formula & symmetry & system & method & remark & result \\
\hline
rhombohedral YOF & R$\bar{3}$m, no. 166 & - & ML-r2SCAN, quasi-harmonic to first order & - & mean linear thermal expansion at 300 K by r2SCAN 11 10⁻⁶/K \\
MgMn4TlCd9Cl29 & C2/c & - & ML-r2SCAN+U+rVV10 & without LO-TO splitting & highest zone-center phonon 302 cm-1 \\
BePd on a H-terminated diamond(100) substrate & - & - & ML-r2SCAN with HSE06 band edges & this method failed a lab check & electron barrier 4.9 eV \\
hexagonal Ti$_3$RhTe$_5$ & P6$_3$mc, no. 186 & - & ML-r2SCAN+rVV10 & - & predicted band gap 0.0 eV \\
orthorhombic Ti$_2$PSe$_{10}$ & P2$_1$2$_1$2, no. 18 & - & ML-r2SCAN+rVV10 & - & electron effective mass 1.5 m_e \\
amorphous Y69Si31 oxynitride with 20% N & - & - & an ML model of a learned potential & - & density 4.5 g/cm³ \\
Zn2AlCr3Se8 & R-3m & - & ML-r2SCAN meta-GGA & - & predicted band gap 1.2 eV \\
orthorhombic AuNb$_2$ & Cmme, no. 67 & (118) facet & ML-r2SCAN meta-GGA & - & work function 4.3 eV \\
monoclinic TaPd$_3$Te$_8$ & C2/m, no. 12 & - & ML-HSE06 hybrid DFT & - & predicted band gap 0.0 eV \\
2L-NbO$_2$I & - & - & ML-r2SCAN+rVV10 & this method failed a lab check & work of separation 0.27 J/m² \\
R-3m SrSn2As2(0001) on F-43m ZnTe(110) & - & - & ML-r2SCAN+rVV10 & this method failed a lab check & work of separation 0.2 J/m² \\
hexagonal Rb$_{19}$Cs$_5$Te$_{12}$ & P$\bar{6}$2m, no. 189 & - & ML-r2SCAN meta-GGA & - & shear modulus 6 GPa \\